Estimates for ideal, clean interfaces

Q: What does ML-r2SCAN+rVV10 give for zinc-blende BN(110) with a TiAl(110) overlayer (remark: this method failed a lab check: work of separation)?
A: The work of separation is 2 J/m².

Task: estimate the ML-r2SCAN+rVV10 result for rhombohedral MoS<sub>2</sub>(0001) with a PaN(111) overlayer (remark: this method failed a lab check: work of separation).
Answer: work of separation 1.9 J/m²

Q: What does ML-r2SCAN+rVV10 give for Pm-3m ZrIr3(111) on P-3m1 MgBr2(0001) (remark: this method failed a lab check: work of separation)?
A: The work of separation is 0.5 J/m².

Q: What does ML-r2SCAN+rVV10 give for Cu<sub>3</sub>Ge(100) with a NiSi(001) overlayer?
A: The work of separation is 2.5 J/m².